Machine-learning estimates, not calculations

[ML-predicted r2SCAN+rVV10] tetragonal TeO2(110)/tetragonal CaMoO4(112) interface: interfacial work of separation = 0.6 J/m2
[ML-predicted r2SCAN+rVV10] trigonal Ti3O(0001)/cubic LaMg2(100) interface: interfacial work of separation = 2.7 J/m2
[ML-predicted r2SCAN+rVV10] hexagonal CdS(11-20)/cubic NaBr(110) interface: interfacial work of separation = 0.3 J/m2
[ML-predicted r2SCAN+rVV10] orthorhombic Cu2GeTe3(010)/cubic Cs2SnCl6(110) interface (remark: this method failed a lab check: work of separation): interfacial work of separation = 0.2 J/m2
[ML-predicted r2SCAN+rVV10] CdSb-type ZnAs(100)/cubic CuCl(100) interface: interfacial work of separation = 1.3 J/m2
[ML-predicted r2SCAN+rVV10] P4/nmm LiOH(001) on P212121 ZnO2H2(001): interfacial work of separation = 0.7 J/m2
[ML-predicted r2SCAN+rVV10] P-3m1 CaMg2As2(10-11) on P-3m1 SnSe2(0001): interfacial work of separation = 0.4 J/m2
[ML-predicted r2SCAN+rVV10] monoclinic CoGe(100)/C49 ZrSi2(001) interface: interfacial work of separation = 2.9 J/m2
[ML-predicted r2SCAN+rVV10] tetragonal TiAl(101)/rhombohedral PdCoO2(0001) interface: interfacial work of separation = 6.2 J/m2
[ML-predicted r2SCAN+rVV10] rhombohedral RbDyO2(10-14)/trigonal SnSe2(0001) interface: interfacial work of separation = 0.5 J/m2
[ML-predicted r2SCAN+rVV10] fcc Ag(110)/cubic ScPd3(100) interface: interfacial work of separation = 2.8 J/m2
[ML-predicted r2SCAN+rVV10] orthorhombic CoGe2(201)/monoclinic ZnAs2(100) interface (remark: this method failed a lab check: work of separation): interfacial work of separation = 1 J/m2
[ML-predicted r2SCAN+rVV10] F-43m HoAuSn(110) on Pm-3m KMgH3(110): interfacial work of separation = 1.4 J/m2
[ML-predicted r2SCAN+rVV10] aragonite-type LaBO3(011)/zircon-type ZrSiO4(110) interface: interfacial work of separation = 0.6 J/m2
[ML-predicted r2SCAN+rVV10] Fm-3m MgO(100) on F-43m ZnTe(100): interfacial work of separation = 0.6 J/m2
[ML-predicted r2SCAN+rVV10] cubic PtAl(100)/oP10-CrB4(101) interface: interfacial work of separation = 2.7 J/m2
[ML-predicted r2SCAN+rVV10] tetragonal PbTiO3(100)/monoclinic Al2O3(100) interface: interfacial work of separation = 2 J/m2
[ML-predicted r2SCAN+rVV10] P-62m CaP(10-10) on Fm-3m MgSe(100): interfacial work of separation = 1 J/m2
[ML-predicted r2SCAN+rVV10] rhombohedral KYS2(10-14)/hexagonal BaAgP(0001) interface: interfacial work of separation = 0.6 J/m2
[ML-predicted r2SCAN+rVV10] cubic SrHg(100)/tetragonal Ni3P(110) interface: interfacial work of separation = 2.2 J/m2
[ML-predicted r2SCAN+rVV10] cubic KMgF3(110)/cubic Li2Te(111) interface: interfacial work of separation = 0.6 J/m2
[ML-predicted r2SCAN+rVV10] Pbcn FeAl3Si2(100) on P42/mnm MgF2(100) (remark: this method failed a lab check: work of separation): interfacial work of separation = 0.6 J/m2
[ML-predicted r2SCAN+rVV10] Td-WTe2(001)/hexagonal CaIn2P2(0001) interface (remark: this method failed a lab check: work of separation): interfacial work of separation = 0.8 J/m2
[ML-predicted r2SCAN+rVV10] rhombohedral Cs2O(0001)/cubic PbS(111) interface: interfacial work of separation = 0.4 J/m2
[ML-predicted r2SCAN+rVV10] hexagonal GaS(0001)/rhombohedral Ba2NF(01-12) interface: interfacial work of separation = 0.4 J/m2
[ML-predicted r2SCAN+rVV10] P63/mmc Ti(10-11) on Pm-3m HfIr3(100): interfacial work of separation = 7.1 J/m2
[ML-predicted r2SCAN+rVV10] hexagonal Mg(0001)/SiC(111)A [F-43m] interface (remark: this method failed a lab check: work of separation): interfacial work of separation = 2.8 J/m2
[ML-predicted r2SCAN+rVV10] film of Rh(001) on LaScO3(010) (orthorhombic perovskite type) (remark: this method failed a lab check: a work of adhesion's change between two substrates): interfacial work of separation = 1.7 J/m2
[ML-predicted r2SCAN+rVV10] CaCu5-type YCo5(0001)/rhombohedral NaNO3(0001) interface (remark: this method failed a lab check: work of separation): interfacial work of separation = 1.9 J/m2
[ML-predicted r2SCAN+rVV10] C15 NdPt2(111)/cubic SrHg(100) interface: interfacial work of separation = 2.2 J/m2
[ML-predicted r2SCAN+rVV10] orthorhombic ScGe(111)/hexagonal La(0001) interface: interfacial work of separation = 2 J/m2
[ML-predicted r2SCAN+rVV10] orthorhombic RuSb2(010)/hexagonal InN(11-20) interface: interfacial work of separation = 1.3 J/m2